A fitted model's guesses (not first-principles results)

[ML-r2SCAN] Cd in Cu at 650 K: free energy of segregation to grain boundaries = -0.50 eV
[ML-r2SCAN] La2Y3Ru2 (C2/c), (110) surface: surface energy = 0.96 J/m2
[ML-r2SCAN] Mg5Bi6O8Cl12 (Immm): mean lattice thermal conductivity with one isotope of each element at 300 K by the Boltzmann equation in r2SCAN = 1.63 W/(m K)
[ML-r2SCAN] amorphous Hf0.68Zr0.17Al0.1Si0.05O1.645N0.203 (remark: a learned potential made the glass): static dielectric constant = 19.3
[ML-r2SCAN] amorphous Si36Ca40Mg24 (remark: a learned potential made the glass): formation energy = -0.27 eV/atom
[ML-HSE06, on the structure from r²SCAN+U] CaMnO3 (Pm-3m): electronic permittivity = 7.18
[ML-r2SCAN] Sc2TiO5 (Pnma), (001) surface: surface energy = 1.01 J/m2
[ML-r²SCAN+rVV10] AgErPo2 (Fdd2): hole mass = 0.292 m_e
[ML-r2SCAN] CaSe (P-43m): electronic permittivity by r2SCAN = 3.69
[ML-r²SCAN+rVV10 on a learned potential's paths] Rb2MnVS4 (Fddd), rubidium vacancy hopping, ion charge: 1, path: the easiest: migration barrier = 0.50 eV
[ML-r²SCAN+rVV10] Sr3Bi2 (Pnma): bulk modulus = 29.7 GPa
[ML-r2SCAN] NpSr5 (P6/mmm), Np_Sr + Sr_Np antisite pair, charge: 0: energy to exchange two nearby atoms = 0.61 eV
[ML-RPBE] Er2RuIr (Fm-3m), (100) surface: adsorption energy of CO by RPBE = -2.34 eV
[ML-r²SCAN+rVV10] amorphous Sb30In7Te53Se10 (remark: a learned potential made the glass): Young's modulus = 21.3 GPa
[ML-PBEsol] Fe2(PO4)3 (P6_3/mcm): resistivity at 300 K = 103 μΩ cm
[ML-r2SCAN] FeCo4Al2CuB4 (Pm), (010) surface: surface energy = 2.38 J/m2
[ML-r²SCAN+rVV10] amorphous Sb29Ge21Se50 (remark: a learned potential made the glass): density = 5.08 g/cm³
[an ML model of a dielectric-dependent hybrid with spin–orbit coupling] PbZr0.5Hf0.5O3/BaSnO3 heterojunction on a (001) PrScO3 substrate (remark: this method failed a lab check): electron barrier from the first layer into the second = -1.23 eV
[ML-r2SCAN] EuMgRuH6 (F-43m): mean linear thermal expansion at 300 K = 18.4 ppm/K
[ML-r2SCAN] Al2In3O2F12 (P1): predicted band gap = 1.75 eV
[ML-r²SCAN+rVV10] Pmn21 Cu3PSe4(010) on P3221 SiO2(10-11), fit 2 (remark: this method failed a lab check): work of separation = 1.13 J/m²
[ML-r²SCANh] Ba8HfTi7O24 (I4mm) (remark: without LO-TO splitting): highest zone-center phonon = 798 cm-1
[ML-DD-RSH-CAM] zinc-blende ZnO, point defect Ni(Zn) (remark: further charges may be stable): transition level above valence band (0/-1) = 4.28 eV
[ML-r2SCAN] Sc9Ti2S2N5O2 (P-3c1), (10-14) surface: work function = 2.77 eV
[ML-r²SCAN+rVV10 with HSE06 band edges] film of KMgF3(100) (Pm-3m) on CuInSe2(110) (I-42d), fit 2: valence offset (film less substrate) = -4.62 eV
[ML-r²SCAN+rVV10] Mg(0001) on LaInO3(001) (orthorhombic perovskite structure) (remark: this method failed a lab check): work of separation = 1.75 J/m²
[ML-r2SCAN] Er3SiS2 (Immm), neutral S vacancy, S-rich: formation energy = 4.99 eV
[ML-r2SCAN] Nd3AsSe3 (Pnma) (remark: without LO-TO splitting): highest zone-center phonon = 217 cm-1
[ML-r2SCAN] LiPdAl2 (Fm-3m): plasma frequency = 7.27 eV
[ML-HSE06] Bi4Ta2O11 (P-1), (101) surface, from the bulk band edges: ionization potential = 6.21 eV
[ML-HSE06 with spin–orbit coupling] In0.9375Ga0.0625As0.8125Sb0.1875/InSb heterojunction on a (001) GaSb substrate (remark: this method failed a lab check): electron barrier from the first layer into the second = 0.72 eV
[ML-HSE06] amorphous Si10Ga3Se87 (remark: a learned potential made the glass): predicted gap without tail states = 2.27 eV